Machine-learning estimates, not calculations

Within surrogate r2SCAN, I migration by the interstitial mechanism in SiC (space group F-43m) (3C, charge +3) is found to have a diffusion barrier of 3.27 eV.
Within ML-predicted r2SCAN, As substituting O and migrating via a O vacancy carrying total charge +1 in tetragonal ZrO2 is found to have a migration enthalpy of 2.18 eV.
Manganese migration by the interstitial mechanism in HfO2 (space group Pca21) (polar orthorhombic, charge +4) was studied in ML-predicted r2SCAN, where its migration enthalpy equals 2.6 eV.
Within surrogate r2SCAN, interstitial W carrying total charge +1 in GaP (zinc-blende) is found to have an energy barrier for diffusion (excluding formation) of 1.03 eV.
Vacancy-assisted Ti on Cd sites (with V_Cd) carrying total charge 0 in CdTe (space group F-43m) (zinc-blende) was studied in surrogate r2SCAN, where its long-range migration barrier equals 1.33 eV.
Within ML-estimated HSE06, the +3 state of P on the O site paired with a O vacancy in ZnO (space group P63mc) (wurtzite) is found to have a migration barrier of 1.7 eV.
Cd migration by the vacancy mechanism in Al2O3 (space group R-3c) (corundum, on Al's site, paired with a vacancy of Al, charge -4) was studied in ML-estimated r2SCAN, where its migration barrier equals 2.47 eV.
Within ML-estimated r2SCAN, Cr_i, q = +2 in anatase TiO2 is found to have a migration enthalpy of 0.95 eV.